crystal; symmetry; case; functional; specific surface energy [J/m^2]
TaMoN2; P63/mmc; (20-23) surface; ML-r2SCAN meta-GGA; 2.5
NaCePu2S4(111) surface; P2/m; -; ML-r2SCAN+rVV10; 0.8
Gd4Y2O9(110) surface; C2/m; -; ML-r2SCAN meta-GGA; 1.1
Zn3Fe2O7(100) surface; Cmc2_1; -; ML-r2SCAN+U; 1.0